Crystal & Space group & Method & Remark & Result \\
\hline
CaLa$_2$Rh & R$\bar{3}$m, No. 166 & ML-r2SCAN meta-GGA & - & ρ(300 K) 49 μΩ cm \\
MgTi$_3$AlAgO$_9$ & P1, No. 1 & ML-r2SCAN meta-GGA & - & isotropic average of the lattice thermal conductivity tensor at 300 K without isotopic disorder (phonon Boltzmann equation, r2SCAN meta-GGA) 3.24 W m⁻¹ K⁻¹ \\
TlNpSe$_2$Br & P2$_1$/m, No. 11 & ML-r2SCAN+rVV10 & - & electron effective mass m* 9.7 m_0 \\
non-crystalline Si$_{31.1}$Sr$_{3.3}$Mg$_{2.2}$O$_{54.5}$N$_{8.9}$ & - & ML-r2SCAN meta-GGA & a learned potential made the glass & predicted bandgap with tail states 3.80 eV \\
CaZnS2 & R-3m & ML-r2SCAN meta-GGA & without LO-TO splitting & ω$_{max}$(Γ) 335 cm⁻¹ \\
Mn$_3$Al$_5$(010) & Cmmm, No. 65 & ML-r2SCAN meta-GGA & - & surface formation energy 1.58 J m-2 \\
Zn dissolved in Al at 900 K & - & ML-r2SCAN meta-GGA & - & intergranular segregation free energy -0.16 eV \\
Ca$_3$BiN(110) covered by ZnGeAs$_2$(100) & - & ML-r2SCAN+rVV10 & this method failed a lab check & interfacial work of separation 1.19 J m-2 \\